The point defect V_Y[0] in cubic Y3InAs (#221) (yttrium-rich environment) was studied in ML-r2SCAN, where its energy of formation equals 1.01 eV. A neutral Se vacancy in Ba2YAg5Se6 (C2/m) (Se-rich) was studied in ML-r2SCAN, where its energy of formation equals 2.12 eV.